monoclinic AgAl(SO4)2 (C2/m) was studied in ML-DFT-r2SCAN, where its low-frequency dielectric constant equals 7.

cubic Ge3TiO8 (P-43m) was studied in ML-DFT-PBEsol, where its low-frequency dielectric constant equals 9.

Within ML-r2SCAN+U and HSE06, tetragonal Sr2MnNbO6 (I4/mmm) is found to have a low-frequency dielectric constant of 34.

Within ML-DFT-r2SCAN, orthorhombic BaPtO3 (Pbca) is found to have a low-frequency dielectric constant of 12.

trigonal Ba3Sn6O6(GeN2)3N4 (P3) was studied in ML-PBE0, where its low-frequency dielectric constant equals 14.

monoclinic TiNbO3(PO4) (P21) was studied in ML-DFT-HSE06, where its low-frequency dielectric constant equals 22.

Within ML-r2SCAN and r2SCAN+rVV10, orthorhombic NbO2Cl (Pnma) is found to have a low-frequency dielectric constant of 17.

CrBS3 (R-3) was studied in ML-PBEsol+U, where its low-frequency dielectric constant equals 11.